Estimated by a model fitted to DFT

## PrH₂(110)/Tb₂O₂Te(103) junction
ML-predicted r2SCAN+rVV10 results
remark: this method failed a lab check: work of separation
work of separation: 1.35 J m⁻²

## Zr₂Si(101)/CuGaSe₂(103) junction
ML-predicted r2SCAN+rVV10 results
remark: this method failed a lab check: work of separation
work of separation: 2.5 J m⁻²

## YNi₂(110)/LuNiSb(110) junction
ML-predicted r2SCAN+rVV10 results
remark: this method failed a lab check: work of separation
work of separation: 2.82 J m⁻²

## Cr₅B₃(112)/CuTe(001) junction
ML-predicted r2SCAN+rVV10 results
work of separation: 2.37 J m⁻²

## Fm-3m ErSb(100) on Pnma Ir2Si(100)
ML-predicted r2SCAN+rVV10 results
work of separation: 2.78 J m⁻²

## Ti(101̄1)/MgF₂(101) junction
ML-predicted r2SCAN+rVV10 results
remark: this method failed a lab check: work of separation
work of separation: 1.2 J m⁻²

## P4/mmm CuAu(101) on P4/nmm TmOI(001)
ML-predicted r2SCAN+rVV10 results
remark: this method failed a lab check: work of separation
work of separation: 0.45 J m⁻²

## F-43m ScNiSb(110) on Fm-3m RbF(100)
ML-predicted r2SCAN+rVV10 results
work of separation: 0.61 J m⁻²